{"formula": "CrGeSe3", "sg": "R-3, rhombohedral", "xc": "ML-r2SCAN+rVV10", "vibrational free energy F_vib at T = 200 K [meV/atom]": 10.2}
{"formula": "NdDy6YSe12", "sg": "P-1, triclinic", "xc": "ML-r²SCAN", "vibrational free energy F_vib at T = 200 K [meV/atom]": -8.2}